About these data: all values are estimated by a machine-learned model of the named method and are neither calculated nor measured. Some random noise has been added.

The table lists the estimated HSE binding energy of the complex (positive = bound) for neutral pair from neutral constituents for a tungsten dopant on an aluminum site complexed with an interstitial zirconium atom in rhombohedral LaAlO$_3$ (#167) as 1.4 eV.
If you need the pairing energy (neutral pair from neutral constituents, energy released on pairing) for an interstitial vanadium atom adjacent to an interstitial Ag atom in wurtzite BeO (P63mc), estimated HSE gives about -0.3 eV.
In this work, the interface segregation energy for an interstitial sulfur atom at an interface site in the Ni2Ge (Co2Si type)/Ge(110) stack (remark: an idealized interface) at the estimated r²SCAN level is about -1.9 eV.
For reference, the estimated r²SCAN dopant segregation energy for the boron interstitial at the boundary between Si(111) and a film of Mg (remark: an idealized interface) is about -3.9 eV.
The relaxed separation energy per unit area for the Tl(0001)/O-ended delafossite-type PtCoO2(0001) interface with magnesium at 12.4 atoms per nm² (remark: this method has passed no lab check, and failed one on pairs that react), according to estimated r2SCAN+rVV10, is 2.0 J/m2.
Estimated binding energy (positive if they attract) (between neutral defects) for a nearest-neighbor Au_i–Mn_i pair in sinoite (Si2N2O) (estimated HSE): 3.07 eV.
